Calculated results with some random noise added

| crystal | symmetry | case | functional | remark | transition level (-2/+1) below Ec [eV] |
|---|---|---|---|---|---|
| rhombohedral LaAlO3 | R-3c | hafnium-vacancy pair (Hf_Al–V_Al) | approximate HSE06 | the host may rearrange around Hf_Al–v_Al(+1) | 4.79 |